Values estimated by a neural network for possibly hypothetical materials

Crystal, Symmetry, Method, Hole mass [m_e]
SrTiN2, P4/nmm, ML-DFT-r2SCAN, 0.70
triclinic La2(SnO3)3, "P1, #1", ML-DFT-r2SCAN, 5.2
orthorhombic NbAl(SeO4)2, "P212121, #19", ML-DFT-r2SCAN, 5.7
triclinic C15F10Br4N2, "P-1, #2", ML-r²SCAN+rVV10, 5.7
monoclinic Rb2SrThSe4, "P2/m, #10", ML-r²SCAN+rVV10, 1.19
BaCaMgAsP, C2/c, ML-r²SCAN+rVV10, 0.70
monoclinic Rb3Ca2AmS6, "C2/m, #12", ML-r²SCAN+rVV10, 3.03
trigonal RbNaReBr6, "P-31c, #163", ML-r²SCAN+rVV10, 9.7